Surrogate-model predictions

Formula & Symmetry & System & Method & Binding energy of the pair in charge state +3 [eV] \\
\hline
HfZrO4 & Pc & As on the Hf sublattice next to a single O vacancy, an ordered alloy & estimated HSE06 & 0.63 \\